Estimated by a model fitted to DFT

hafnon, HfSiO4, N at an interstitial site as a nearest neighbour of a single F atom replacing O | ML-estimated HSE06 | binding energy (positive if they attract) (F_O(+1) + N_i(+3) → F_O–N_i(+4)): -1.14 eV
4H-SiC [P63mc], Ag_Si-Ga_Si complex | ML-predicted HSE06 | complex binding energy with E_F at mid-gap: -0.29 eV
monoclinic HfO2, Si on O's site next to interstitial K | surrogate HSE06 | fixed-charge binding energy (q = +7): -0.99 eV
GaAs [F-43m], W migration by the vacancy mechanism, zinc-blende, on Ga's site, paired with a vacancy of Ga, charge 0 | ML-predicted r2SCAN | migration barrier: 2.26 eV
α-Al2O3, B substituting for Al paired with Si at an Al site | ML-estimated HSE06 | pair binding energy at total charge +1: 0.32 eV
rutile SnO2, C_i interstitial next to a Ni_i interstitial | ML-estimated HSE06 | neutral-state association energy: 1.28 eV
diamond cubic Si [Fd-3m], N on Si's site next to Ti on Si's site | ML-estimated HSE06 | binding energy with the Fermi level at the conduction band's bottom: 1.17 eV
β-Si3N4, B_Si-Re_Si pair | surrogate HSE06 | binding energy, neutral complex from neutral partners: 2.91 eV
wurtzite GaN, Si_N substitution next to a copper interstitial | estimated HSE06 | binding energy (positive if they attract) (Si_N(-1) + Cu_i(+1) → Si_N–Cu_i(0)): 1.17 eV
bixbyite In2O3, complex of substitutional Mg on the In sublattice and Re substituting for In | ML-HSE06 (remark: shallow levels aren't counted) | distance of the +3/+2 level below the conduction band: 0.92 eV
2H-MoS2 [P63/mmc], substitutional Cl on the S site as a nearest neighbour of Y occupying one Mo site | ML-predicted HSE06 (remark: shallow levels aren't counted) | transition level above valence band (0/-1): 0.25 eV
wurtzite AlN [P63mc], arsenic at a nitrogen site next to titanium on the aluminum site | estimated HSE06 | complex binding energy for total charge 0: 0.49 eV
sphalerite (ZnS), N on S's site next to W on Zn's site | surrogate HSE06 | binding energy (positive if they attract) (Fermi level at mid-gap): 1.65 eV
β-Ga2O3, nearest-neighbor pair of a scandium atom occupying a gallium site and beryllium on the gallium site | ML-estimated HSE06 (remark: shallow levels aren't counted) | transition level above valence band (0/-1): 1.17 eV
hexagonal GeO2, interstitial Li beside Ca on the Ge site | ML-HSE06 | energy lowering upon pairing, Ca_Ge(0) + Li_i(+1) → Ca_Ge–Li_i(+1): 0.94 eV
SnO [P4/nmm], interstitial Mo atoms in the +3 charge state, tetragonal | surrogate r2SCAN | long-range migration barrier: 1.16 eV
monoclinic ZrO2, Cr_i interstitial beside In at a Zr site | surrogate HSE06 (remark: shallow levels aren't counted) | (+2/+1) level measured from the valence band maximum: 2.19 eV
hexagonal La2O3, complex of Mg at a La site and an extra, interstitial Li atom | ML-predicted HSE06 | binding energy of the complex formed via Mg_La(0) + Li_i(+1) → Mg_La–Li_i(+1): 0.53 eV
InP [F-43m], I substituting P and migrating via a P vacancy, q = +3, zinc-blende | estimated r2SCAN | kinetic barrier to long-range diffusion: 2.43 eV
BN [F-43m], Na_i defect next to an interstitial Cr atom | ML-HSE06 | binding energy (attraction positive) for Cr_i(-1) + Na_i(0) → Cr_i–Na_i(-1): 1.75 eV